- NpPu6Sn12 [R-3, rhombohedral]: ML-r2SCAN meta-GGA largest local moment 5.2 μB
- K4Rb6Na5La2Gd3F30 [P2_1/c, monoclinic]: ML-r2SCAN meta-GGA largest local moment 6.9 μB